Machine-learning estimates, not calculations

| Compound | Method | Remark | Interfacial work of separation [J/m2] |
|---|---|---|---|
| F4̄3m CdS (110)/I4/mmm Dy₂O₂Te (103) | ML-estimated r2SCAN+rVV10 | - | 0.69 |
| P6₃/mmc Nb₂GaC (0001)/R3̄m Sb₂Te₂Se (0001) | ML-estimated r2SCAN+rVV10 | this method failed a lab check: work of separation | 2.48 |
| CuAu(101) on NbC(001) (rock salt structure) | ML-estimated r2SCAN+rVV10 | this method has passed no lab check, and failed one on pairs that react | 1.95 |
| P4/mmm TaRu (111)/P6/mmm LaZn₅ (101̄0) | ML-estimated r2SCAN+rVV10 | - | 3.91 |
| Fm3̄m TiN (100)/P6/mmm VB₂ (101̄2) | ML-estimated r2SCAN+rVV10 | - | 3.49 |
| Cmcm Nb₂B₃ (010)/P6₃/mmc Tm (0001) | ML-estimated r2SCAN+rVV10 | - | 3.53 |
| P42/mnm V8N(100) on Pm-3m TiIr3(100) | ML-estimated r2SCAN+rVV10 | - | 6.47 |
| P4₂/mnm RuO₂ (100)/Pm3̄m ScPt₃ (110) | ML-estimated r2SCAN+rVV10 | - | 2.81 |
| P2₁3 RhSi (100)/Fm3̄m NiSi₂ (111) | ML-estimated r2SCAN+rVV10 | - | 2.35 |
| R3̄m PtCoO₂ (011̄2)/I4/mmm ZrH₂ (101) | ML-estimated r2SCAN+rVV10 | - | 2.75 |
| Pa3̄ CuS₂ (100)/Pm3̄m TiRe (100) | ML-estimated r2SCAN+rVV10 | - | 4.08 |
| P6₃/mmc Ti₂AlN (0001)/Cmcm CaTi₂O₄ (010) | ML-estimated r2SCAN+rVV10 | - | 4.08 |
| Im-3m Fe(100) on Pm-3m TiRu(100) | ML-estimated r2SCAN+rVV10 | - | 4.38 |
| Pm3̄m Rb₃AuO (110)/Ia3̄ Sc₂O₃ (110) | ML-estimated r2SCAN+rVV10 | - | 0.98 |
| Fd3̄m YRh₂ (100)/Im3̄m Cs (110) | ML-estimated r2SCAN+rVV10 | - | 1.01 |
| P63/mmc Ti3SiC2(0001) on I4/mmm NbPd3(001) | ML-estimated r2SCAN+rVV10 | - | 4.78 |
| P4₂/mnm RuO₂ (100)/P4/mmm MnGa (001) | ML-estimated r2SCAN+rVV10 | - | 4.14 |
| Pm3̄m NdZn (110)/I4̄2d CuInSe₂ (110) | ML-estimated r2SCAN+rVV10 | this method failed a lab check: work of separation | 1.71 |
| Pm-3m Ti3InN(100) on Fm-3m ThN(100) | ML-estimated r2SCAN+rVV10 | - | 2.3 |
| Fdd2 Sr₃As₄ (010)/C2/m Ga₂O₃ (100) | ML-estimated r2SCAN+rVV10 | - | 0.63 |
| Cmcm TiSi₂ (010)/Fd3̄m ScNi₂ (110) | ML-estimated r2SCAN+rVV10 | - | 4.43 |
| Pm3̄m ThTe (110)/Pm3̄m HfRu (111) | ML-estimated r2SCAN+rVV10 | - | 3.48 |
| I4/mmm Sr4As2O(001) on C2/c GdNbO4(110) | ML-estimated r2SCAN+rVV10 | - | 1.37 |
| Fm3̄m YB₁₂ (111)/I4/mmm In (101) | ML-estimated r2SCAN+rVV10 | - | 1.61 |